| crystal | space group | theory | ΔE_f [eV per atom] |
|---|---|---|---|
| Rh3MgCa2Si4 | P-4m2, No. 115 | ML-r2SCAN meta-GGA | -0.74 |
| GaIn2Te3 | C2/m | ML-r²SCAN+rVV10 | -0.39 |
| Gd4NiSc3 | I4/mmm, No. 139 | ML-r2SCAN meta-GGA | -0.02 |
| RhMn2Pd3 | P-3m1, No. 164 | ML-r2SCAN meta-GGA | -0.35 |
| Au11InAl11PuO34 | I4/mmm, No. 139 | ML-r2SCAN meta-GGA | -1.84 |
| Ba3C2N4 | P-3m1, No. 164 | ML-r²SCAN+rVV10 | -0.84 |
| UK2I2Cl4 | C2/m, No. 12 | ML-r²SCAN+U+rVV10 | -1.91 |
| GaInNi | F-43m, No. 216 | ML-GGA-PBEsol | -0.23 |